{"compound": "amorphous Si58C42 at 2.255 g/cm³", "method": "ML-r2SCAN+rVV10", "remark": "a learned potential made the glass", "formation energy [eV/atom]": 0.4}
{"compound": "a-C-H (45 at.% H, balance C, 1.779 g/cc)", "method": "ML-r2SCAN+rVV10", "remark": "a learned potential made the glass", "formation energy [eV/atom]": 0.1}